1. Ca1 O4 Sn2 (C2/m, no. 12): ML-r2SCAN+U hole density-of-states effective mass 2.0 m0